Neural-network predictions for known or invented materials:

When orthorhombic RbCoPaO4 [Imma, No. 74] is calculated with ML-r2SCAN+U shifted to the HSE06 gap, the 589 nm refractive index is 1.93.
We ran ML-r2SCAN shifted to the HSE06 gap on Ca9Nb2(N3)N9 [P-1] and found that its 589 nm refractive index is 2.52.
We ran ML-r2SCAN shifted to the HSE06 gap on tetragonal ZnBeO2 [I-42d, No. 122] and found that its 589 nm refractive index is 1.84.
We ran ML-r2SCAN+U shifted to the HSE06 gap on monoclinic NaCe2TaO6 [P21/c, No. 14] and found that its 589 nm refractive index is 2.00.